Estimates for ideal, clean interfaces

We ran ML-predicted r2SCAN+rVV10 on Ca₃SnO (110) (Pm-3m)/ZnSe (110) (F-43m) and found that its work of separation W_sep is 0.88 J/m².
When Pm-3m LaMg(100) on Cmcm LaRh(001) is calculated with ML-predicted r2SCAN+rVV10, the work of separation W_sep is 1.91 J/m².
We ran ML-predicted r2SCAN+rVV10 on TaRu (101) (P4/mmm)/CdZnTe₂ (001) (P-4m2) [zincblende (100)] (remark: this method failed a lab check: work of separation) and found that its work of separation W_sep is 1.62 J/m².
We ran ML-predicted r2SCAN+rVV10 on Al (001) on an YF₃ (111) substrate (remark: this method failed a lab check: a work of adhesion's change between two substrates) and found that its work of separation W_sep is 0.45 J/m².